Within ML-r²SCAN, BaGa3Ni2O9 in P-3m1 is found to have a max. atomic moment of 1.09 μ_B.